Estimated by a model fitted to DFT

{"formula": "3C-SiC", "case": "complex formed by a scandium atom occupying a carbon lattice site and a vanadium atom occupying a silicon lattice site", "xc": "estimated hybrid DFT (HSE06)", "binding energy (Sc(C)⁺ + vanadium(Si)⁰ -> (Sc(C)-vanadium(Si))⁺, positive if bound) [eV]": 1.58}